Ba4RhTaO8 (Cmmm), Rh on Ta's site; ML-HSE06 (remark: further charges may be stable); (0/-1) level relative to the valence band maximum: 0.56 eV
GaC (Fm-3m); ML-r2SCAN; electrical resistivity at 300 K: 14.1 μΩ·cm
In0.4375Al0.5625As/Al0.8125Ga0.1875As0.5625P0.4375 on GaAs(001); ML-HSE06 + SOC (remark: this method failed a lab check); CBO (Al<sub>0.8125</sub>Ga<sub>0.1875</sub>As<sub>0.5625</sub>P<sub>0.4375</sub> − In<sub>0.4375</sub>Al<sub>0.5625</sub>As): -0.19 eV
Fe1 Si2 Ta1(010) surface (Pbam); ML-r2SCAN; workfunction: 4.48 eV
o-Zr<sub>3</sub>N<sub>4</sub>, Cu at an interstitial site (Cu<sub>i</sub>); an ML model of the study of a defect (r2SCAN, against HSE06's band edges) (remark: further charges may be stable); defect formation enthalpy at mid-gap E<sub>F</sub> under the growth conditions most favourable to the defect: 2.43 eV
film of NdSe<sub>2</sub>(100) on TiO<sub>2</sub>(110) [P4<sub>2</sub>/mnm]; ML-r2SCAN+rVV10 with HSE06 band edges (remark: 4f levels left out); VBO (NdSe<sub>2</sub> − TiO<sub>2</sub>): 2.75 eV
Cs2Sr3Bi4 (P21/c), (010) surface; ML-r2SCAN+rVV10; surface energy per unit area: 0.48 J m-2
Fe1 Li1 Mo1 Nd1 O6 (P2<sub>1</sub>); ML-r2SCAN+U; hole eff. mass: 11.6 m₀
VB(010) on YSF(0001); ML-r2SCAN+rVV10 with HSE06 band edges (remark: this method failed a lab check); Schottky barrier to the conduction band: 0.64 eV
ML BiOI/Ir(100) interface; ML-r2SCAN+rVV10 with HSE06 band edges (remark: this method failed a lab check); Schottky barrier to the conduction band: -0.34 eV
junction between K<sub>0.5</sub>Ag<sub>0.5</sub>SbO<sub>3</sub> and LaGa<sub>0.25</sub>Sc<sub>0.75</sub>O<sub>3</sub>, strained to KTa<sub>0.75</sub>Nb<sub>0.25</sub>O<sub>3</sub> (001); an ML model of a dielectric-dependent hybrid + SOC (remark: this method failed a lab check); CBO (LaGa<sub>0.25</sub>Sc<sub>0.75</sub>O<sub>3</sub> − K<sub>0.5</sub>Ag<sub>0.5</sub>SbO<sub>3</sub>): 3.95 eV
BaGdAgS3 (Cmcm); ML-HSE06; ion-clamped dielectric constant: 5.66